Surrogate-model predictions for known or invented materials (not simulated directly).

Calculations on a-Mg0.45Hf0.39Nb0.16Ox with ML-r2SCAN with HSE06's shift (remark: a learned potential made the glass; this method failed a lab check) yield a predicted Tauc gap of 4.55 eV.
With ML-r2SCAN with hybrid band edges, we obtain for a-B0.8Y0.2O1.5/4H-SiC (remark: a learned potential made the glass; this method failed a lab check) an electron barrier of 2.48 eV.
With ML-r2SCAN+rVV10, we obtain for a-Ge0.47Zn0.34Sn0.14In0.05Ox (remark: a learned potential made the glass) a formation energy of -1.70 eV/atom.
With ML-DFT (r2SCAN), we obtain for CuSn2Pt3S6 (I4/m) a predicted band gap of 0.00 eV.
Calculations on Zn vacancy (V_Zn) diffusion in nickel zinc nitride Ni6Zn16N (Im-3m) (path: the easiest) with ML-r2SCAN on a learned potential's paths yield a migration barrier of 0.43 eV.
With ML-DFT (r2SCAN), we obtain for intermetallic Sc3Mn2Sn5Ru5 (112) (I41md) a work function of 4.10 eV.
With ML-r2SCAN+rVV10, we obtain for Al2In2Ga7Te6Se10 (P1) a hole mass of 4.1 m_e.
Calculations on the AlN/In0.1875Al0.8125N heterojunction on a (0001) Al0.35Ga0.65N substrate with ML-HSE06 with spin–orbit coupling (remark: this method failed a lab check) yield an electron barrier from the first layer into the second of -1.14 eV.
Calculations on single-layer SnSe2 on a NiTe2 electrode with ML-r2SCAN+rVV10 yield a unrelaxed work of separation of 0.32 J/m².
With ML-r2SCAN+rVV10, we obtain for a film of cubic BP(110) on orthorhombic ScAlN2(010) [wurtzite (10-10)] (remark: this method failed a lab check) a work of separation of 1.98 J/m².
With ML-DFT (r2SCAN), we obtain for calcium orthoborate (C2/m) a shear modulus of 42.2 GPa.
Calculations on intermetallic Hf2Zr4Zn6Sn3 (P4/mbm) with ML-r2SCAN, quasi-harmonic to first order yield a mean linear thermal expansion at 300 K by r2SCAN of 10.8 10⁻⁶/K.
Calculations on Pd on Sn's site in MgBeSn2P4 (I-4) with ML-r2SCAN with HSE06 band edges (remark: further charges may be stable) yield a transition level above valence band (0/-1) of 0.96 eV.
With ML-DFT (r2SCAN), we obtain for a neutral As vacancy in SrMgAs2O7 (P63/m) (As-rich) a formation energy of 8.74 eV.
With ML-DFT (r2SCAN), we obtain for Mg at infinite dilution in fcc chromium a heat of solution from its element of 1.26 eV.
Calculations on single-layer PtTe2 on a PdTe2 electrode with ML-r2SCAN+rVV10 yield a unrelaxed work of separation of 0.43 J/m².